Machine-learning estimates, not calculations

compound  symmetry  system  functional  remark  result
monoclinic hafnium dioxide  P2₁/c, #14  complex of a Mo-on-Hf substitution and an interstitial vanadium atom  ML-HSE  -  binding energy for Mo(Hf)× + vanadiumᵢ• → (Mo(Hf)-vanadiumᵢ)• (energy released on pairing) 0.64 eV
4H-SiC  -  B-on-C substitution adjacent to a single As atom replacing C  ML-HSE06  shallow levels aren't counted  energy of the +1/0 transition above the valence band top 0.44 eV
Ga2O3  -  diffusing H interstitials [-1], β-phase  surrogate r2SCAN  -  migration energy 0.96 eV
zinc-blende ZnTe  -  Fe_int carrying total charge +3  ML-r2SCAN  -  rate-limiting migration barrier 0.9 eV